ML estimates for possibly hypothetical materials (not first-principles results):

Calculations on zirconium iridium germanide (Zr₆IrGe₂) (space group #189) with ML-r2SCAN meta-GGA yield a plasma frequency of 3.39 eV. With ML-r2SCAN meta-GGA, we obtain for thulium beryllium silicide (TmBe₂Si) (space group #62) a plasma frequency of 3.54 eV. Calculations on ZnIn₄Ga₅ intermetallic (space group #5) with ML-r2SCAN meta-GGA yield a plasma frequency of 6.81 eV. With ML-r2SCAN meta-GGA, we obtain for LaTiNi₂Zn₄ intermetallic (space group #189) a plasma frequency of 3.26 eV. With ML-r2SCAN meta-GGA, we obtain for ScHfFeGa intermetallic (space group #99) a plasma frequency of 3.34 eV. With ML-r2SCAN meta-GGA, we obtain for sodium yttrium selenide (NaY₃Se₄) (space group #53) a plasma frequency of 3.73 eV. With ML-r2SCAN meta-GGA, we obtain for Hf₈Ti₁₇Mo₁₄ intermetallic (space group #59) a plasma frequency of 2.58 eV. Calculations on aluminum gold germanide (AlAuGe₃) (space group #63) with ML-r2SCAN meta-GGA yield a plasma frequency of 4.24 eV. With ML-r2SCAN meta-GGA, we obtain for La5Mg5P2Rh12 (space group Immm) a plasma frequency of 2.82 eV. Calculations on Ni4Ir4RuPt2 (space group R32) with ML-r2SCAN meta-GGA yield a plasma frequency of 3.99 eV. Calculations on BaPdZr₂Ga₄ intermetallic (space group #166) with ML-r2SCAN meta-GGA yield a plasma frequency of 2.97 eV. With ML-r2SCAN meta-GGA, we obtain for Nb₁₃InRe₃Pd intermetallic (space group #65) a plasma frequency of 3.88 eV.